{"compound": "K₂PdTeO₆", "space_group": "P-31c, no. 163", "method": "ML-r2SCAN shifted to the HSE06 gap", "predicted excess of the optical onset over the energy gap [eV]": 0.082}
{"compound": "K₂TcCl₆", "space_group": "Fm-3m, no. 225", "method": "ML-r2SCAN shifted to the HSE06 gap + SOC", "predicted excess of the optical onset over the energy gap [eV]": 0.310}
{"compound": "Co₄GeSe₈", "space_group": "F222, no. 22", "method": "ML-r2SCAN shifted to the HSE06 gap", "predicted excess of the optical onset over the energy gap [eV]": 0.212}
{"compound": "H2TcO4", "space_group": "C2/m", "method": "ML-r2SCAN shifted to the HSE06 gap", "predicted excess of the optical onset over the energy gap [eV]": 0.139}
{"compound": "Zn₂Pb₂CCl₁₂", "space_group": "I4₁/amd, no. 141", "method": "ML-r2SCAN+rVV10 shifted to the HSE06 gap", "predicted excess of the optical onset over the energy gap [eV]": 0.130}
{"compound": "NbNiBiO₅", "space_group": "P1, no. 1", "method": "ML-r2SCAN+U shifted to the HSE06 gap", "predicted excess of the optical onset over the energy gap [eV]": 0.241}
{"compound": "Na₄LiCoBr₈", "space_group": "Cmmm, no. 65", "method": "ML-r2SCAN+U shifted to the HSE06 gap", "predicted excess of the optical onset over the energy gap [eV]": 0.121}
{"compound": "BiI2Br", "space_group": "C2/m", "method": "ML-r2SCAN shifted to the HSE06 gap + SOC", "predicted excess of the optical onset over the energy gap [eV]": 0.111}
{"compound": "Bi2MgZrO6", "space_group": "P4mm", "method": "ML-r2SCAN shifted to the HSE06 gap + SOC", "predicted excess of the optical onset over the energy gap [eV]": 0.772}
{"compound": "Ra₅Ta₃Cr₆ClO₂₄", "space_group": "P6₃, no. 173", "method": "ML-r2SCAN+U shifted to the HSE06 gap", "predicted excess of the optical onset over the energy gap [eV]": 0.026}
{"compound": "H₅AuC₇N₃", "space_group": "P1, no. 1", "method": "ML-r2SCAN+rVV10 shifted to the HSE06 gap", "predicted excess of the optical onset over the energy gap [eV]": 0.104}
{"compound": "CsCdAlF₆", "space_group": "Imma, no. 74", "method": "ML-r2SCAN shifted to the HSE06 gap", "predicted excess of the optical onset over the energy gap [eV]": 1.034}
{"compound": "Ba2Ca3H10", "space_group": "C2/m", "method": "ML-r2SCAN shifted to the HSE06 gap", "predicted excess of the optical onset over the energy gap [eV]": 0.382}
{"compound": "CaMnBi2Br", "space_group": "C2/m", "method": "ML-r2SCAN+U shifted to the HSE06 gap", "predicted excess of the optical onset over the energy gap [eV]": 0.309}
{"compound": "MgBe₃S₁₀", "space_group": "Cmc2₁, no. 36", "method": "ML-r2SCAN+rVV10 shifted to the HSE06 gap", "predicted excess of the optical onset over the energy gap [eV]": 0.395}
{"compound": "C₃₀H₄₁KO₆Si", "space_group": "R3m, no. 160", "method": "ML-r2SCAN+rVV10 shifted to the HSE06 gap", "predicted excess of the optical onset over the energy gap [eV]": 0.036}
{"compound": "K₄Rb₂Np₃Sb₃O₁₈", "space_group": "P2₁/c, no. 14", "method": "ML-r2SCAN shifted to the HSE06 gap", "predicted excess of the optical onset over the energy gap [eV]": 0.241}
{"compound": "NdV(PO₄)₂", "space_group": "C2, no. 5", "method": "ML-r2SCAN+U shifted to the HSE06 gap", "remark": "4f levels left out", "predicted excess of the optical onset over the energy gap [eV]": 0.544}
{"compound": "MgAl2Se4", "space_group": "P-1", "method": "ML-r2SCAN+rVV10 shifted to the HSE06 gap", "predicted excess of the optical onset over the energy gap [eV]": 0.567}
{"compound": "C10H10Cl4N6Zn", "space_group": "Cmc21", "method": "ML-r2SCAN+rVV10 shifted to the HSE06 gap", "predicted excess of the optical onset over the energy gap [eV]": 0.071}
{"compound": "CsTl₂F₇", "space_group": "Cmmm, no. 65", "method": "ML-r2SCAN shifted to the HSE06 gap", "predicted excess of the optical onset over the energy gap [eV]": 0.573}
{"compound": "C₈Cs₇N₃O₃", "space_group": "P2₁/m, no. 11", "method": "ML-r2SCAN+rVV10 shifted to the HSE06 gap", "predicted excess of the optical onset over the energy gap [eV]": 0.178}
{"compound": "ordered BaInTe₁.₅Se₁.₅Ir", "space_group": "P-1, no. 2", "method": "ML-r2SCAN shifted to the HSE06 gap", "predicted excess of the optical onset over the energy gap [eV]": 0.245}
{"compound": "Ba₂CaIn₂O₆", "space_group": "I4/mmm, no. 139", "method": "ML-r2SCAN shifted to the HSE06 gap", "predicted excess of the optical onset over the energy gap [eV]": 0.982}